Estimated by a model fitted to DFT

When the palmierite-type Sr₃V₂O₈(0001)/rhombohedral MgPSe₃(0001) interface is calculated with ML-estimated r²SCAN+rVV10, the ideal work of separation (W_sep) is 0.29 J/m2. We ran ML-estimated r²SCAN+rVV10 on Fm-3m CoSi2(111) on Fm-3m BaS(100) (remark: this method failed a lab check: work of separation) and found that its ideal work of separation (W_sep) is 0.75 J/m2. We ran ML-estimated r²SCAN+rVV10 on Co(0001) on SrVO3(110) (cubic perovskite structure) (remark: this method has passed no lab check, and failed one on pairs that react) and found that its separation work is 1.53 J/m2. When the tetragonal PbClF(001)/tetragonal HfO₂(001) interface is calculated with ML-estimated r²SCAN+rVV10, the ideal work of separation (W_sep) is 0.32 J/m2.